crystal; symmetry; system; functional; remark; result
rhodium germanide/silicon (100) metal-semiconductor junction; -; -; ML-r²SCAN; -; interfacial energy σ 0.41 J/m^2
cobalt disilicide (110) (Fm-3m)/trivanadium silicide (100) (Pm-3n) interface; -; -; ML-r²SCAN+rVV10; this method failed a lab check; work of separation 4.20 J/m^2
Cu7Zn4Sn; P-1, no. 2; (100) surface; ML-r²SCAN; -; surface energy 1.05 J/m^2
CaScGaS4; Imma, no. 74; Cl substitutional on S; ML-r²SCAN with HSE06 band edges; further charges may be stable; (0/-) charge transition level above the VBM 1.79 eV
Cu2Ag6Zn3Al2; P1, no. 1; -; ML-r²SCAN, quasi-harmonic to first order; -; r²SCAN orientation-averaged coefficient of linear thermal expansion at 300 K 19.9 ppm/K
YPdCu; Cmcm; -; ML-r²SCAN; -; E_form -0.61 eV atom⁻¹
F-43m ErNiSb(110) on F-43m ZnS(110); -; -; ML-r²SCAN+rVV10 with HSE06 band edges; 4f levels left out; ΔE_v (ErNiSb relative to ZnS) 1.96 eV
RbPTeS2; Immm, no. 71; -; ML-r²SCAN+rVV10; -; compression modulus 15.0 GPa